Estimates only: a machine-learned model predicted what each named method would give, and no value below is a calculation or measurement. Some random noise has been added.

Note that the ML-predicted DFT (r2SCAN) interface segregation energy for the Ga_Si substitutional defect at the boundary between Si(001) and a film of ScNi (relaxed from COD 1523178) (remark: an idealized interface) is -1.0 eV.
Checked the ML-predicted DFT (r2SCAN) segregation energy for an interstitial Li atom at an interface site in the Rh/Ge(001) stack (remark: an idealized interface) and got about -0.8 eV.
For the Mo3Ge/Ge(001) heterointerface hosting F at an interstitial site (remark: an idealized interface), the ML-predicted DFT (r2SCAN) dopant segregation energy (best interface site relative to the semiconductor interior, negative if the interface is preferred) is -1.4 eV.
The short answer is that the ML-predicted DFT (r2SCAN) interface segregation energy for substitutional Be on the Si site at the plane of contact between Lu and Si(110) (remark: an idealized interface) is -1.77 eV.
The ML-predicted DFT (r2SCAN) segregation energy per atom (most stable interface position minus a position inside the semiconductor) for the Fe interstitial at the Si(111) face beneath a layer of AgZn (remark: an idealized interface) is about -1.4 eV.
